Surrogate-model predictions

crystal & space group & case & theory & result \\
\hline
zinc-blende CdTe & F-43m & nearest-neighbor pair of magnesium substituting for cadmium and a magnesium atom occupying a cadmium site & surrogate HSE06 & binding energy (positive if they attract) (between neutral defects) 0.05 eV \\
2H-MoS2 & P63/mmc & single Cl atom replacing S directly beside one Mg atom in place of a host Mo atom & surrogate HSE06 & neutral-state association energy 2.02 eV \\
rock-salt MgO & - & substitutional manganese on the magnesium sublattice paired with a sodium atom occupying a magnesium site & ML-HSE06 & binding energy evaluated at mid-gap 0.02 eV \\
rutile SnO2 & - & nearest-neighbor pair of silicon at a tin site and phosphorus substituting for tin & ML-estimated HSE06 & neutral-state association energy 0.44 eV \\